Approximate values: calculated results with some random noise added.

Turning to As_Si at the a-Ti$_{0.50}$Si$_{0.50}$/Si contact (plane 4, site 4, 4 Si neighbours, sample 14), the approximate HSE06 + spin-orbit coupling electron barrier height shift amounts to -0.46 eV.
In the case of the complex formed by a N-for-O substitution and a N-for-O substitution in hafnon (hafnium silicate), the binding energy (positive if bound) for $\mathrm{N_{O}}$ (q = -1) + $\mathrm{N_{O}}$ (q = -1) -> ($\mathrm{N_{O}}$-$\mathrm{N_{O}}$) (q = -2) from approximate PBE0 is 0.01 eV.
Entry for sulfur replacing silicon at site 2, surrounded by 2 Ti, 3 Ge and 2 Si, in an amorphous Ti$_{0.50}$(Si,Ge)0.50 film contacting Si$_{0.5}$Ge$_{0.5}$ (sample 1): approximate r2SCAN (VASP, relaxed) segregation energy with respect to a bulk site = about -2.12 eV.
The table lists the approximate r²SCAN lowest calculated energy vs. the NN pair (charge +1, separation 4.01 Å) for Bi on Ge's site next to C on Ge's site in diamond-cubic Ge (Fd-3m) as about 0.13 eV.
This section concerns the complex formed by the Zn vacancy and interstitial H in zinc-blende ZnS, whose binding energy (positive if bound) for neutral pair from neutral constituents in approximate HSE06 is about 3.50 eV.
For As-vacancy-assisted migration of As-site N in GaAs (gallium arsenide) (F$\bar{4}$3m, zinc-blende, q = -1) (remark: The lowest form's or the saddle's largest moves, in the smaller cell and then in HSE06, add up to over 0.8 Å, so HSE06's value is less sure), the approximate r²SCAN max. E$_{TS}$ over solute jumps is about 1.7 eV.
The entry for Ar migration by the interstitial mechanism in Ga2O3 (C2/m, β-phase, charge 0) records the approximate r²SCAN activation barrier for migration along the (2 0 $\bar{1}$) plane (upper bound) as about 2.6 eV.
When the complex formed by a C-for-O substitution and a Ga-for-Al substitution in corundum (alumina) (remark: C_O–Ga_Al(+6) may not be converged) is treated with approximate HSE06, the metastable E$_c$ − ε(6+/5+) is about 5.93 eV.
In this work, the binding energy (positive if bound) for Fermi level at the host's own trapped hole's level for the complex formed by a Sc-for-Hf substitution and a Sc-for-Hf substitution in monoclinic hafnium oxide (remark: the host may rearrange around Sc_Hf–Sc_Hf(+2); the host may rearrange around Sc_Hf(+1)) at the approximate HSE06 level is about 1.35 eV.
Next is As_Si at the a-Ti$_{0.50}$Si$_{0.50}$/Si contact (plane 4, site 1, 4 Si neighbours, sample 3), where approximate HSE06 + spin-orbit coupling puts the segregation energy with respect to a bulk site at -0.42 eV.
At the approximate PBE0 level, the ε(2+/+) − E$_v$ for the complex formed by a Ga-for-Hf substitution and a Si-for-Hf substitution in ordered Hf$_{0.5}$Zr$_{0.5}$O$_2$ (Pc, an ordered alloy) (remark: the host may rearrange around Ga_Hf–Si_Hf(+1); the host may rearrange around Ga_Hf–Si_Hf(+2)) is about 1.1 eV.
Going by approximate r2SCAN (Ansatz, unrelaxed, k points: 2, spin orbit: False), the electron barrier height shift for Sn_Si at the a-Ti$_{0.50}$Si$_{0.50}$/Si contact (plane 4, site 1, 4 Si neighbours, sample 14) should be about 0.00 eV.
The short answer is that the approximate HSE06 barrier to migration in the [0 0 1] direction for Co migration by the interstitial mechanism in GeO2 (P3121, α-quartz, charge +2, unpaired electrons: 3) is 0.10 eV.
Approximate HSE06 puts the binding energy (positive if bound) for neutral pair from neutral constituents for Be on Al's site next to interstitial H in wurtzite AlN (P63mc) at 4.57 eV.
Our approximate HSE06 estimate of the binding energy (positive if bound) for Fermi level at the host's own trapped hole's level for the complex formed by a Ge-for-In substitution and interstitial F in cubic indium oxide (remark: Ge_In–F_i can rearrange into a lower defect; F_i(+1) can rearrange into a lower defect; F_i can rearrange into a lower defect) is about 0.22 eV.
Checked the approximate HSE06 binding energy (positive if bound) for $\mathrm{P_{Si}}$ (q = +1) + $\mathrm{V_{Si}}$ (q = 0) -> ($\mathrm{P_{Si}}$-$\mathrm{V_{Si}}$) (q = +1) for the complex formed by a P-for-Si substitution and the Si vacancy in beta-silicon nitride (remark: the host may rearrange around P_Si–v_Si(+1); P_Si–v_Si can rearrange into a lower defect; v_Si can rearrange into a lower defect) and got 0.19 eV.
[approximate HSE06] The E$_c$ − ε(2-/4-) for Sr on Hf's site next to Sr on Hf's site in HfZrO4 (Pc, an ordered alloy) (remark: Sr_Hf–Sr_Hf(-4) can rearrange into a lower defect) is 3.9 eV.
[approximate r²SCAN] The E$_{mig}$ within the (0 0 1) plane for Zr migration by the interstitial mechanism in La2O3 (P-3m1, hexagonal, charge +4) is about 1.1 eV.
